ML estimates for possibly hypothetical materials.

[ML-r2SCAN+rVV10] Au(001) on WSi2(101) (molybdenum disilicide structure) (remark: this method failed a lab check): contact angle = 7 degrees
[ML-r2SCAN+rVV10] Ni(111)/NbC(001) interface (remark: this method failed a lab check): contact angle = 70 degrees